Properties predicted by machine learning for known or invented materials (not calculations)

Crystal, Symmetry, Method, Remark, Result
K2ZnSn2Se6, P4/ncc, ML-r2SCAN+rVV10, -, predicted E_gap 1.90 eV
"La0.5Y0.5Al0.25Sc0.75O3–SrxPb1−xHfO3 (x = 0.5) heterointerface, coherently strained to (001)-oriented AgTaO3", -, an ML model of a dielectric-dependent hybrid+SOC, this method failed a lab check, conduction band offset of Sr0.5Pb0.5HfO3 with respect to La0.5Y0.5Al0.25Sc0.75O3 -1.71 eV